* a-BYSiON (27.9 at.% B, 10.4 at.% Y, 3.3 at.% Si, 46.7 at.% O and 11.7 at.% N): ML-r2SCAN+rVV10 (remark: a learned potential made the glass) elastic modulus 80 GPa